Rough figures, taken from calculations and perturbed at random

Q: What does approximate HSE06 hybrid DFT give for Ga on Zr's site next to a vacancy of O in monoclinic ZrO2 (P21/c)?
A: The Eb (> 0 is attractive) for (Ga(Zr)–v(O))³⁻ formed from Ga(Zr)⁻ + v(O)⁻ + e⁻ is 1.44 eV.

Q: What does approximate HSE06 hybrid DFT give for Li on Zn's site next to S on O's site in wurtzite ZnO (P63mc) (remark: Li_Zn–S_O(+5) can rearrange into a lower defect; Li_Zn–S_O(+5) may not be converged; Li_Zn–S_O(+3) has rearranged away from the named sites; Li_Zn–S_O(+3) may not be converged)?
A: The (3+/5+) CTL below the CBM is 2.2 eV.

Q: What does approximate HSE06 hybrid DFT give for C on O's site next to C on O's site in HfO2 (Pca21) (remark: a level of C_O–C_O may be missing)?
A: The Eb (> 0 is attractive) for (C(O)–C(O))⁻ formed from C(O)⁻ + C(O)⁰ is 4.1 eV.

Task: estimate the approximate r2SCAN meta-GGA result for Zr migration by the interstitial mechanism in Si (Fd-3m) (diamond-cubic, charge +1, unpaired electrons: 3) (remark: If the spin changes on the way, to 1 unpaired electrons, the barrier in r2SCAN could be as low as 2.15 eV; If the spin changes on the way, to 1 unpaired electrons, the barrier in HSE06 could be as low as 2.20 eV).
Answer: migration barrier in all three dimensions 2.48 eV

Task: estimate the approximate HSE06 hybrid DFT result for a carbon self-interstitial next to a carbon self-interstitial in C (#227).
Answer: Eb (> 0 is attractive) for neutral defects 6.72 eV

Task: estimate the approximate HSE06 hybrid DFT result for gallium at the silicon position next to interstitial sodium in quartz (SiO₂) (#154) (remark: the host may rearrange around Ga_Si–Na_i(-2); Ga_Si–Na_i(-2) may not be converged; some electrons of Ga_Si–Na_i(-2) may be the host's own; the host may rearrange around Na_i(-1)).
Answer: Eb (> 0 is attractive) for (Ga(Si)–Naᵢ)²⁻ formed from Ga(Si)⁻ + Naᵢ⁻ 0.1 eV

Task: estimate the approximate HSE06 hybrid DFT result for boron interstitial migration in fluorite-type CaF₂ (q = +3) (remark: 1 of the search's elastic bands or relaxations gave no result, which could hide a lower path).
Answer: migration barrier in all three dimensions 1.12 eV

Task: estimate the approximate HSE06 hybrid DFT result for aluminum at the gallium position next to manganese at the gallium position in hexagonal GaN.
Answer: Eb (> 0 is attractive) for (Al(Ga)–Mn(Ga))⁺ formed from Al(Ga)⁰ + Mn(Ga)⁺ -0.04 eV